Estimates, from a fitted model

For each compound: ML-estimated coefficient of linear thermal expansion [10⁻⁶/K]; ML-estimated atomic volume Ω [Å^3]
Er6Ge6CrPb5O29 = 7.6, 14.2
Nd0.86Gd0.14 = 12.5, 34
CuBeAs = 14.2, 13.4
Ca0.8Sr0.2F2 = 19.9, 14.0
Ca4YIn3O10 = 9.9, 13.8